Surrogate-model predictions

Q: What does surrogate HSE06 give for a boron atom occupying a hafnium lattice site paired with the beryllium interstitial in ferroelectric orthorhombic HfO2?
A: The binding energy (positive if they attract) (B_Hf(+1) + Be_i(+2) → B_Hf–Be_i(+3)) is 1.24 eV.

Task: estimate the ML-estimated HSE06 result for a lanthanum atom occupying a zirconium lattice site paired with a tin atom occupying a zirconium lattice site in baddeleyite (ZrO2).
Answer: binding energy (positive if they attract) (between neutral defects) 0.43 eV

Task: estimate the ML-estimated HSE06 result for a cadmium atom occupying an aluminum lattice site paired with a chlorine atom occupying an oxygen lattice site in theta-Al2O3 (remark: shallow levels aren't counted).
Answer: transition level above valence band (+2/+1) 0.14 eV

Q: What does ML-HSE06 give for a magnesium atom occupying a silicon lattice site paired with the sodium interstitial in 4H-SiC in P6_3mc, hexagonal?
A: The binding energy (positive if they attract) (between neutral defects) is 3.38 eV.

Task: estimate the surrogate HSE06 result for the lithium interstitial paired with the manganese interstitial in Si.
Answer: binding energy (positive if they attract) (Li_i(+1) + Mn_i(0) → Li_i–Mn_i(+1)) 0.3 eV